These calculated values have been blurred a little, so none is exact

Compound; Space group; Case; Functional; Remark; Result
GaAs; -; Cu-S pair (Cu_Ga–S_As); approximate HSE06 hybrid DFT; -; (0/-1) level's depth below the conduction band minimum 0.71 eV
monoclinic ZrO2; P21/c; Sc on Zr's site next to Ti on Zr's site; approximate HSE06 hybrid DFT; the host may rearrange around Sc_Zr–Ti_Zr(+1); donor ionization energy (+1/0) 5.2 eV
4H-SiC; P63mc, no. 186; Mg-vacancy pair (Mg_Si–V_C); approximate HSE06 hybrid DFT; -; donor ionization energy (+1/0) 2.94 eV
AlN; -; Mg-Zr pair (Mg_Al–Zr_Al); approximate HSE06 hybrid DFT; -; donor ionization energy (+1/0) 5.37 eV
diamond (C); -; vacancy-vacancy pair (V_C–V_C); approximate HSE06 hybrid DFT; -; donor ionization energy (+1/0) 4.1 eV
alpha-quartz SiO2; P3221; Al on Si's site next to Ga on Si's site; approximate HSE06 hybrid DFT; -; (-1/-2) level's depth below the conduction band minimum 4.46 eV
GaN; -; C-vacancy pair (C_Ga–V_N); approximate HSE06 hybrid DFT; C_Ga–v_N can rearrange into a lower defect; (+4/+2) level's depth below the conduction band minimum 2.83 eV
ordered Hf0.5Zr0.5O2; Pc, no. 7; Al-Ti pair (Al_Zr–Ti_Hf), alloy in an ordered configuration; approximate HSE06 hybrid DFT; the host may rearrange around Al_Zr–Ti_Hf(+1); donor ionization energy (+1/0) 4.94 eV